Approximate values from a learned model for materials that may not exist.

junction between Si1−xGex (x = 0.21875) and Si1−xGex (x = 0.40625) on a (001) Si substrate
functional: ML-HSE06 + spin-orbit coupling
remark: this method failed a lab check
conduction band offset of Si0.59375Ge0.40625 with respect to Si0.78125Ge0.21875: 0.07 eV

amorphous Ge0.05Si0.08Te0.87
functional: ML-r2SCAN+D3
remark: a learned potential made the glass
formation energy: 0.09 eV atom⁻¹

rhombohedral BaO24P6Sn4 in R-3, #148
functional: ML-r2SCAN
static dielectric constant κ: 7.7

rhombohedral AgCu2Ga9Y6 in R-3m, #166
functional: ML-r2SCAN
free-carrier plasma frequency: 3.19 eV

amorphous Ge0.12As0.44Se0.44
functional: ML-r2SCAN
remark: a learned potential made the glass
DC dielectric constant: 11.2

W5Re2C7 in P-6m2, (10-11) surface
functional: ML-r2SCAN
E_vac − E_F: 4.84 eV

tetragonal Ba3O18PdPt2Te3 in I4mm, #107, (211) surface, from the bulk band edges
functional: ML-HSE06
IP: 6.87 eV

rhombohedral Pt3SnSr2 in R-3m, #166
functional: ML-HSE06
estimated VBM–CBM gap: 0.00 eV